Calculated results with some random noise added

compound; symmetry; system; theory; remark; E_bind ((Al_Hf-N_O)•• formed from Al_Hf′ + N_O•••, isolated defects minus complex) [eV]
monoclinic hafnium(IV) oxide; P21/c; N_O-Al_Hf associate; approximate HSE06; the host may rearrange around N_O(+3); 2.77